ML-r²SCAN with HSE06 band edges predicts that Ta3Sn/Si(100) (remark: this method failed a lab check) has an n-type Schottky barrier height of 0.40 eV.
ML-r²SCAN with HSE06 band edges predicts that MgLa/c-BN(110) (remark: this method failed a lab check) has an n-type Schottky barrier height of 2.62 eV.
ML-r²SCAN with HSE06 band edges predicts that ErSi/3C-SiC(110) (remark: this method failed a lab check; 4f levels left out) has an n-type Schottky barrier height of 0.67 eV.
ML-r²SCAN with HSE06 band edges predicts that Ni3Sn4 on CdSe(000-1) (remark: this method failed a lab check) has an n-type Schottky barrier height of 0.11 eV.
ML-r²SCAN with HSE06 band edges predicts that W5Si3 on Si(001), with segregated Ge (remark: this method failed a lab check) has an n-type Schottky barrier height of 0.59 eV.
ML-r²SCAN with HSE06 band edges gives YGa6 on 6H-SiC(0001) (remark: this method failed a lab check) an n-type Schottky barrier height of 0.91 eV.
ML-r²SCAN with HSE06 band edges predicts that Nb on O-terminated diamond(111) (remark: this method failed a lab check) has an n-type Schottky barrier height of 3.69 eV.
ML-r²SCAN with HSE06 band edges predicts that PdCu/c-BN(110) (remark: this method failed a lab check) has an n-type Schottky barrier height of 2.92 eV.
ML-r²SCAN with HSE06 band edges predicts that Hf5Sn3/Ge(111) (remark: this method failed a lab check) has an n-type Schottky barrier height of 0.57 eV.
ML-r²SCAN with HSE06 band edges predicts that NbPd3 on InAlAs2(001) (remark: this method failed a lab check) has an n-type Schottky barrier height of 0.61 eV.
ML-r²SCAN with HSE06 band edges gives VAu2/O-terminated diamond(110) (remark: this method failed a lab check) an n-type Schottky barrier height of 3.40 eV.
ML-r²SCAN with HSE06 band edges predicts that MgCu2/SiGe(100) (remark: this method failed a lab check) has an n-type Schottky barrier height of 0.53 eV.
ML-r²SCAN with HSE06 band edges gives Hf2Ga/AlGaN2(000-1) (remark: this method failed a lab check) an n-type Schottky barrier height of 1.64 eV.
ML-r²SCAN with HSE06 band edges predicts that ZrVSi on ZnTe(001) (remark: this method failed a lab check) has an n-type Schottky barrier height of 1.27 eV.
ML-r²SCAN with HSE06 band edges gives PdAs2/In2AsP(001) (remark: this method failed a lab check) an n-type Schottky barrier height of 0.16 eV.
ML-r²SCAN with HSE06 band edges predicts that PdSn3/GaP(100) (remark: this method failed a lab check) has an n-type Schottky barrier height of 1.28 eV.
ML-r²SCAN with HSE06 band edges predicts that Pd2Ge on AlN(0001) (remark: this method failed a lab check) has an n-type Schottky barrier height of 2.58 eV.
ML-r²SCAN with HSE06 band edges predicts that Nb4N5/GaP(110) (remark: this method failed a lab check) has an n-type Schottky barrier height of 1.23 eV.
ML-r²SCAN with HSE06 band edges gives MoNi4/Ge(110) (remark: this method failed a lab check) an n-type Schottky barrier height of 0.57 eV.
ML-r²SCAN with HSE06 band edges predicts that TaV2/SiGe(100) (remark: this method failed a lab check) has an n-type Schottky barrier height of 0.61 eV.
ML-r²SCAN with HSE06 band edges gives NbTe2/β-Ga2O3(100) (remark: this method failed a lab check) an n-type Schottky barrier height of 0.99 eV.
ML-r²SCAN with HSE06 band edges predicts that RhSb/Si(110), with P segregation (remark: this method failed a lab check) has an n-type Schottky barrier height of 0.45 eV.
ML-r²SCAN with HSE06 band edges gives C49-TiSi2/β-Ga2O3(010) (remark: this method failed a lab check) an n-type Schottky barrier height of 0.17 eV.
ML-r²SCAN with HSE06 band edges predicts that V2Ga5 on CdS(000-1) (remark: this method failed a lab check) has an n-type Schottky barrier height of 0.18 eV.
ML-r²SCAN with HSE06 band edges gives Gd3Si5/AlGaN2(10-10) (remark: this method failed a lab check; 4f levels left out) an n-type Schottky barrier height of 1.56 eV.
ML-r²SCAN with HSE06 band edges gives YPd3/Si(100) (remark: this method failed a lab check) an n-type Schottky barrier height of 0.50 eV.
ML-r²SCAN with HSE06 band edges predicts that WNi4 on ZnO(000-1) (remark: this method failed a lab check) has an n-type Schottky barrier height of 0.12 eV.
ML-r²SCAN with HSE06 band edges gives Rh3Te2/Si(100), with Li segregation (remark: this method failed a lab check) an n-type Schottky barrier height of 0.57 eV.
ML-r²SCAN with HSE06 band edges gives Ti3Pt/InAs(100) (remark: this method failed a lab check) an n-type Schottky barrier height of -0.39 eV.
ML-r²SCAN with HSE06 band edges gives ScPt3/AlGaAs2(001) (remark: this method failed a lab check) an n-type Schottky barrier height of 0.83 eV.
ML-r²SCAN with HSE06 band edges predicts that CaPb3/c-BN(110) (remark: this method failed a lab check) has an n-type Schottky barrier height of 2.00 eV.
ML-r²SCAN with HSE06 band edges predicts that AuCu3/Ga2AsP(110) (remark: this method failed a lab check) has an n-type Schottky barrier height of 1.16 eV.